{"compound": "GaGeO3", "space_group": "P-31m", "system": "S on O's site, in the growth that favours it most", "method": "ML-r²SCAN with HSE06 band edges", "remark": "further charges may be stable", "formation energy with the Fermi level at midgap [eV]": 1.34}